Estimates, from a fitted model

The ML-estimated high-frequency dielectric constant of RbAlCdTe₃ at room temperature is 4.8.